Estimates, from a fitted model

# ML-estimated thermal conductivity [W m⁻¹ K⁻¹]; ML-estimated modulus of rigidity [gigapascals]; ML-estimated bulk modulus [GPa]; ML-estimated highest Raman-active frequency [cm-1]; ML-estimated Debye temperature Θ_D [K]
CeNiSb (#216) = 2.51, 40.7, 80, 194, 262
Na2TeOF4 = 1.10, 15.7, 26.8, 669, 277
Zr0.6Ti0.4CoSb (F-43m) = 12.0, 79, 132, 270, 396
CaLa2Cu2O6 = 3.21, 67, 119, 616, 413
Y0.8Pr0.2As = 2.83, 53, 80, 219, 327
NaHoSb8Se8S6 = 0.72, 16.4, 34.4, 296, 196
YbSr2Bi2 = 1.22, 21.4, 36.2, 134, 164
Cu0.61Sr0.39F2 (#225) = 2.00, 26.6, 63, 518, 349